These calculated values have been blurred a little, so none is exact

approximate HSE06 gives Ba on Hf's site next to F on O's site in monoclinic HfO2 a transition level above valence band (-1/-3) of 5.61 eV.